Q: What does ML-r²SCAN give for the amorphous HfO2–crystalline WOs interface (remark: a learned potential made the glass)?
A: The unrelaxed work of separation is 2.80 J/m².

Task: estimate the ML-r²SCAN result for Cu2CdSiTe3S (P-1).
Answer: electronic permittivity 9.6

Q: What does ML-RPBE give for the (001) C3Mn4Pb4 surface (Immm, orthorhombic)?
A: The adsorption energy of H by RPBE is 0.19 eV.

Q: What does ML-r2SCAN with HSE06 band edges give for a Se-on-Zn antisite in Zn3MgSe4 (I-42m, tetragonal) (remark: further charges may be stable)?
A: The transition level above valence band (+1/0) is 0.68 eV.